Machine-learning estimates, not calculations

HfTe2(0001) on top of Ag3AsS4(010) | surrogate r²SCAN+rVV10 (remark: this method failed a lab check: work of separation) | interface separation energy 0.33 J/m^2